Task: estimate the ML-r²SCAN+rVV10 result for Pr6Si4S17 [P-1].
Answer: average electron effective mass 2.51 m₀

Task: estimate the ML-r²SCAN+rVV10 result for C<sub>24</sub>H<sub>10</sub>N<sub>2</sub>Na<sub>2</sub>O<sub>18</sub>Bi<sub>4</sub> [C2/m, No. 12].
Answer: average electron effective mass 4.0 m₀

Q: What does ML-r²SCAN+rVV10 give for ZrSnCl<sub>6</sub> [P-31c, No. 163]?
A: The average electron effective mass is 5.2 m₀.

Task: estimate the ML-r²SCAN+rVV10 result for C11H10S4 [P-1].
Answer: average electron effective mass 4.0 m₀

Task: estimate the ML-r²SCAN+U+rVV10 result for Rb<sub>2</sub>CuVI<sub>6</sub> [C2/m, No. 12].
Answer: average electron effective mass 1.49 m₀

Task: estimate the ML-r2SCAN result for BaPdPbF<sub>9</sub> [C2/c, No. 15].
Answer: average electron effective mass 6.4 m₀

Q: What does ML-r2SCAN give for LaSiAsP<sub>2</sub> [Pna2<sub>1</sub>, No. 33]?
A: The average electron effective mass is 0.46 m₀.

Q: What does ML-r2SCAN give for RaCaCu<sub>2</sub>O<sub>4</sub> [I4/mmm, No. 139]?
A: The average electron effective mass is 0.78 m₀.

Q: What does ML-r²SCAN+rVV10 give for Fr<sub>5</sub>PaO<sub>5</sub> [C2/m, No. 12]?
A: The average electron effective mass is 0.42 m₀.

Task: estimate the ML-r2SCAN result for Tl2SrCl8 [C2/m].
Answer: average electron effective mass 0.62 m₀

Task: estimate the ML-r²SCAN+rVV10 result for Ba<sub>3</sub>Sb<sub>2</sub> (tribarium diantimonide) [P-3m1, No. 164].
Answer: average electron effective mass 0.43 m₀

Q: What does ML-r²SCAN+rVV10 give for C<sub>8</sub>H<sub>8</sub>HgN<sub>4</sub>S<sub>2</sub> [Pmc2<sub>1</sub>, No. 26]?
A: The average electron effective mass is 2.29 m₀.